non-crystalline Si0.62Ti0.38O1.53N0.313 was studied in ML-r²SCAN with HSE06's shift (remark: a learned potential made the glass; this method failed a lab check), where its estimated Tauc bandgap E_g equals 3.88 eV.